ML estimates for possibly hypothetical materials (not calculations).

crystal & functional & remark & ideal work of separation [J/m²] \\
\hline
Ru$_{4}$Si$_{3}$ (001) [Pnma]/SmSI (0001) [R$\bar{3}$m] & ML-r²SCAN+rVV10 & this method failed a lab check & 0.39 \\
ZnSe (110) [F$\bar{4}$3m]/AlSb (110) [F$\bar{4}$3m] & ML-r²SCAN+rVV10 & this method failed a lab check & 0.68 \\
BiOF (001) [P4/nmm]/AlF$_{3}$ (0001) [R$\bar{3}$c] & ML-r²SCAN+rVV10 & this method failed a lab check & 0.99 \\
CaO$_{2}$ (001) [I4/mmm]/Ta$_{2}$GaC (0001) [P6$_{3}$/mmc] & ML-r²SCAN+rVV10 & this method failed a lab check & 6.51 \\